amorphous (HfO₂)₀.₆₇(BaO)₀.₃₃ was studied in ML-DFT (r2SCAN) (remark: a learned potential made the glass), where its static dielectric constant equals 16.
amorphous Co63Hf13Nb24 was studied in ML-DFT (r2SCAN) (remark: a learned potential made the glass; the modulus is about 15% above a fully relaxed glass's), where its Young's modulus equals 139 GPa.
Within ML-hybrid DFT (HSE06), a substitutional aluminum impurity at the silicon site (Al_Si) in Ca₄Si₄SbAs₇ (I4̄2d) (remark: further charges may be stable) is found to have a transition level above valence band (0/-1) of 0.0 eV.
Within ML-RPBE, the (001) facet of Y₂Co₃Si₅ (yttrium cobalt silicide) (C2/c) is found to have an adsorption energy of C by RPBE of 2.1 eV.
amorphous SiO2/HfO2 with an oxide layer of 50% Ga and 50% Tc was studied in ML-DFT (r2SCAN) (remark: a learned potential made the glass; this method failed a lab check; the HfO2 is largely crystalline), where its threshold shift equals -0.06 V.
Within ML-DFT (r2SCAN), the As impurity in Co at T = 600 K is found to have a free energy of segregation to grain boundaries of -0.6 eV.
F-43m GaAs(110) on R-3 BaSnF6(10-10) was studied in ML-r2SCAN+rVV10 (remark: this method failed a lab check), where its work of separation equals 0.4 J/m².
Within ML-DFT (r2SCAN), FrSi₃As₃ (Pmn2₁) is found to have an electronic permittivity by r2SCAN of 7.8.
Within ML-DFT (r2SCAN), the (101̄2) facet of RbInCr₂O₈ (rubidium indium chromium oxide) (P3̄m1) (from the bulk band edges) is found to have an ionization energy of 8.0 eV.
Within ML-hybrid DFT (HSE06), a (111̄)-oriented BaSr₂MgSi₂O₈ surface (C2) (from the bulk band edges) is found to have an ionization energy of 5.8 eV.
amorphous Sb₁₀S₉₀ (at.%) was studied in ML-DFT (r2SCAN) (remark: a learned potential made the glass), where its static dielectric constant equals 6.8.
Na₂Li₂SeSO₆ (P1) was studied in ML-r2SCAN+rVV10, where its formation energy equals -1.8 eV per atom.
Within ML-DFT (r2SCAN), intermetallic Ta₃Al₅ (Cmmm) is found to have a plasma frequency of 4.5 eV.
intermetallic Fe₅Al₄Au (P4/mmm) was studied in ML-DFT (r2SCAN), where its formation energy equals -0.1 eV per atom.
Within ML-r2SCAN+rVV10 with HSE06 band edges, LaLuO₃(001)/Cu₃NbSe₄(100) is found to have a valence offset (film less substrate) of -1.0 eV.
Pr2Be2GeO7 (P-421m) was studied in ML-GW (G0W0 from r2SCAN) (remark: 4f levels left out), where its predicted band gap equals 7.1 eV.
K₂PdCl₄(100)/RbTmS₂(0001) was studied in ML-r2SCAN+rVV10 with HSE06 band edges (remark: 4f levels left out), where its valence offset (film less substrate) equals -1.6 eV.
RbBa₃Ga₂Ta₂O₁₂ (P4̄m2) was studied in ML-DFT (r2SCAN), where its predicted band gap equals 0.0 eV.
Within ML-DFT (r2SCAN), W₃Bi on a-SiO₂ (remark: a learned potential made the glass; this method failed a lab check) is found to have an effective work function of 4.1 eV.
Within ML-DFT (r2SCAN), LaIn₃O₆ (lanthanum indium oxide) (R3) is found to have an electronic permittivity of 4.4.
amorphous Ge₀.₆₂Ta₀.₃₈O₁.₇₆N₀.₂₈₇ was studied in ML-DFT (r2SCAN) (remark: a learned potential made the glass), where its predicted gap with tail states equals 3.0 eV.
Within ML-r2SCAN+rVV10, amorphous Ta₀.₅₂Y₀.₄₈O₀.₉₈₉N₀.₆₈₇ (remark: a learned potential made the glass) is found to have a density of 7.3 g/cm³.
The (110) facet of Ba₆Ca₃Pb₅O₇ (barium calcium lead oxide) (Pm3̄m) was studied in ML-DFT (r2SCAN), where its work function equals 2.3 eV.
V2Mn6Ru16CuGa6Co (Fm-3m) was studied in ML-DFT (r2SCAN), where its bulk modulus equals 239 GPa.